A machine-learned model estimated all of the following values to approximate the stated functional; they are not calculations or measurements. Some random noise has been added.

The value we adopt for the surrogate r2SCAN interface segregation energy of the C_Si substitutional defect located at the Si(001)/Mg boundary (remark: an idealized interface) is about -0.9 eV.
For substitutional C where Ir2Si meets Ge(110) (remark: an idealized interface), the interface segregation energy (referenced to the dopant inside the semiconductor, negative if the best interface site attracts it) expected from surrogate r2SCAN is about -1.0 eV.
Using surrogate r2SCAN, we find that the segregation energy (energy change on moving the dopant from inside the semiconductor to its most stable interface site) for substitutional Ga on the Si site at the plane of contact between Hf3Si2 and Si(001) (remark: an idealized interface) is -1.12 eV.
Surrogate r2SCAN puts the segregation energy (energy change on moving the dopant from inside the semiconductor to its most stable interface site) for the ScNiSi/Si(001) heterointerface hosting Mg on a host lattice site (remark: an idealized interface) at -3.10 eV.
For the segregation energy (minimum dopant energy over interface sites minus its energy within the semiconductor) for the Ca/SiGe(001) interface with B occupying one Si site (remark: an idealized interface), the surrogate r2SCAN value is about -0.3 eV.
Surrogate r2SCAN predicts the segregation energy (dopant energy at the best interface site minus that inside the semiconductor) for the In-on-Si substitution at the Si(111) face beneath a layer of HfH2 (relaxed from COD 2310961) (remark: an idealized interface) to be about -1.4 eV.
If surrogate r2SCAN is used for one N atom in an interstitial position in the interfacial region of Nb3Ge (A15)/Si(001) (remark: an idealized interface), the resulting interfacial dopant segregation energy is -1.9 eV.
The value we adopt for the surrogate r2SCAN segregation energy per dopant atom of Zr at an interstitial site at the V5Si3 (relaxed from COD 1539602)/SiGe(001) interface (remark: an idealized interface) is -3.5 eV.
If you need the bulk-to-interface transfer energy (dopant energy at the best interface site minus that in the semiconductor) for the Pt interstitial at the Si(001) face beneath a layer of NbGe2 (CrSi2 type) (remark: an idealized interface), surrogate r2SCAN gives -2.3 eV.
As for N at a site normally held by Si at the Si(111) face beneath a layer of Sr (remark: an idealized interface), the solute segregation energy (energy with the dopant at its preferred interface site less that with it in the semiconductor) with surrogate r2SCAN comes out at -2.3 eV.
[surrogate r2SCAN] The best-site segregation energy for the ScSi (CrB type)/Ge(110) heterointerface hosting P on the Ge sublattice (remark: an idealized interface) is about -1.4 eV.
The surrogate r2SCAN result for the minimum segregation energy (interface minus semiconductor interior, at the most favourable site) of Te at a site normally held by Ge sitting between the Zr (hcp) film and the Ge(111) surface (remark: an idealized interface) is -2.6 eV.
The surrogate r2SCAN functional places the interface segregation energy (referenced to the dopant inside the semiconductor, negative if the best interface site attracts it) for vanadium at an interstitial site placed at the amorphous Y0.6B0.4O1.5-on-Si(001) interface (remark: an idealized interface; a learned potential made the glass) at 0.0 eV.
For an interstitial Ta atom at an interface site in the Ir2Si (Co2Si type)/SiGe(001) stack (remark: an idealized interface), the solute segregation energy (energy with the dopant at its preferred interface site less that with it in the semiconductor) at the surrogate r2SCAN level of theory is -3.4 eV.
System: a single W interstitial at the interface between Ni2Ga3 (relaxed from COD 7221118) and Ge(001) (remark: an idealized interface); functional: surrogate r2SCAN; dopant segregation energy (best interface site relative to the semiconductor interior, negative if the interface is preferred): -2.83 eV.
